Estimates for ideal, clean interfaces

Q: What does estimated r2SCAN+rVV10 give for a Ni₃C (011̄2) [R3̄c]/MgTa₂O₆ (101) [P4₂/mnm] junction (remark: this method failed a lab check: work of separation)?
A: The work per unit area to separate the interface into two free surfaces is 1.4 J m-2.

Task: estimate the estimated r2SCAN+rVV10 result for a Ti₂AlC (0001) [P6₃/mmc]/PrOBr (001) [P4/nmm] junction (remark: this method failed a lab check: work of separation).
Answer: work per unit area to separate the interface into two free surfaces 1.02 J m-2